Provenance: each value below was estimated by a machine-learned model emulating the named method, and none was calculated or measured. Some random noise has been added.

The surrogate r2SCAN meta-GGA value of the segregation energy per dopant atom for the Cl_i defect where Zn (hcp) meets SiGe (001) (remark: an idealized interface) is about -3.9 eV.
The surrogate r²SCAN+rVV10 impurity-modified work of separation for the Ga (010)/rutile-structured TiO2 (110) interface with Al at an areal density of 13.1 nm^-2 (remark: this method failed a lab check: a work of adhesion's change between two substrates) is 1.8 J/m^2.
The surrogate HSE06 hybrid DFT value of the pairing energy (energy released on pairing) for neutral defects for Ta on Sc's site next to interstitial N in cubic Sc2O3 (Ia-3) is about 4.46 eV.
Note that the surrogate HSE06 hybrid DFT vacancy-dopant cluster binding energy (amount by which the neutral cluster lies below all its isolated neutral parts) for a monovacancy with one Ge and two S substituted in its first shell in silicon is 6.1 eV.
Method: surrogate r²SCAN+rVV10; property: relaxed film-substrate work of separation; structure: the W (110)/MoN (10-11) junction incorporating 9.3 atoms/nm² of F (remark: this method has passed no lab check, and failed one on pairs that react); value: about 1.7 J/m^2.
Within the surrogate HSE06 hybrid DFT approximation, the complex binding energy (> 0 is attractive) for neutral defects for the complex formed by an O vacancy and a Li atom occupying a Sr lattice site in tetragonal SrTiO3 takes the value about 3.0 eV.
The E<sub>bind</sub> (neutral pair from neutral constituents, positive if bound) for the La-Fe pair (La<sub>Si</sub>–Fe<sub>Si</sub>) in silicon, according to surrogate HSE06 hybrid DFT, is about 2.3 eV.
We report the surrogate r²SCAN+rVV10 relaxed work of separation for the Au (001)/C-terminated WC (0001) interface with 5.7e14 S atoms per square centimetre (remark: this method has passed no lab check, and failed one on pairs that react) as about 0.8 J/m^2.
The predicted binding energy Eb (energy cost of separating the pair) for neutral pair from neutral constituents for the complex formed by a manganese interstitial and silver at the silicon position (Mn_i–Ag_Si) in zinc-blende Si0.5Ge0.5 (F-43m, an ordered alloy), using surrogate HSE06 hybrid DFT, is 1.7 eV.
In this work, the interfacial work of separation for the Ag (001)/Si-terminated V3Si (111) junction incorporating 0.50 ML of Cr (remark: this method has passed no lab check, and failed one on pairs that react) at the surrogate r²SCAN+rVV10 level is 2.6 J/m^2.
The surrogate HSE06 hybrid DFT prediction for the complex binding energy for neutral pair from neutral constituents (positive if bound) of B on Hf's site next to In on Hf's site in HfO2 (Pca21) is 0.21 eV.
In this work, the segregation energy for the Ir2Si/Ge (111) interface with a single As atom replacing Ge (remark: an idealized interface) at the surrogate r2SCAN meta-GGA level is about -0.64 eV.
The entry for a Mo–Mn defect pair (Mo_Si–Mnᵢ) in diamond cubic elemental silicon (No. 227) records the surrogate HSE06 hybrid DFT pair binding energy (neutral defects, energy cost of separating the pair) as 1.90 eV.
The table lists the surrogate r2SCAN meta-GGA segregation energy for the Zn_i defect at the buried interface of YRh2-covered SiGe (001) (remark: an idealized interface) as -2.1 eV.
With the surrogate r²SCAN+rVV10 functional, the relaxed separation work (lower of the values for leaving the impurity on the film or on the substrate) for an interface holding B at 4.2 atoms per nm² between Ag (111) and IrO2 (100) (remark: this method has passed no lab check, and failed one on pairs that react) works out to about 0.7 J/m^2.
Within surrogate HSE06 hybrid DFT, the binding energy of the complex for neutral defects (energy cost of separating the pair) for La_Ge-Ca_Ge in zinc blende SiGe (modeled as an ordered alloy) comes to 1.70 eV.
